Values estimated by a neural network for possibly hypothetical materials (not first-principles results):

La20 Mg6 O21 Se21 Zn6 (#46) was studied in ML-HSE06 hybrid DFT, where its estimated VBM–CBM gap equals 2.90 eV.
Within ML-r2SCAN+rVV10, amorphous Sb81Al19 oxide (remark: a learned potential made the glass) is found to have a formation energy per atom of -1.71 eV/atom.